The numbers that follow are not calculations or measurements: all are machine-learned estimates of what the specified method would give. Some random noise has been added.

The predicted binding energy of the complex (energy released on pairing) for neutral pair from neutral constituents for a pair made of a Sb-for-As substitution and a Ta-for-Ga substitution (Sb_As–Ta_Ga) in zinc-blende gallium arsenide, using surrogate HSE06, is 0.52 eV.
Surrogate HSE06 binding energy Eb (positive means attraction) for neutral pair from neutral constituents for a Nb interstitial defect complexed with a Ni interstitial defect in tungstenite (WS2) (P6_3/mmc, hexagonal): 0.7 eV.
Result for iron replacing copper next to an interstitial gold atom in Cu₂O (Pn3̄m, No. 224), surrogate HSE06 level, binding energy of the complex (neutral pair from neutral constituents, energy cost of separating the pair): 2.0 eV.
In the case of a V_O-Cu_i pair in tetragonal TiSrO3 (I4/mcm), the binding energy (positive if they attract) (between neutral defects) from surrogate HSE06 is 1.32 eV.
